A fitted model's guesses for real and hypothetical materials.

According to ML-r2SCAN, calcium iridium nitride (CaIr<sub>4</sub>N<sub>6</sub>) (I-42m) has a plasmonic figure of merit −ε′/ε″ at 633 nm of 0.04.
According to ML-r2SCAN, intermetallic YAuSc<sub>2</sub> (Cmcm) has a plasmonic figure of merit −ε′/ε″ at 633 nm of 0.13.